crystal  symmetry  theory  unscreened plasma frequency [eV]
hexagonal SrCuIn  P-6m2  ML-r2SCAN  5.24
Rh3IrCu4  I4/mmm  ML-r2SCAN  4.86
rhombohedral Pd2CuSn4  R-3m  ML-r2SCAN  6.51
Pd3In3Sn  R-3m  ML-r2SCAN  5.96
monoclinic ThRhIn  C2/m  ML-r2SCAN  3.24
tetragonal UPtCuSi2  I-4m2  ML-r2SCAN  2.95
tetragonal Sr2AgAl7  P4mm  ML-r2SCAN  3.95
rhombohedral Co3Sn2S2  R-3m  ML-r2SCAN  1.53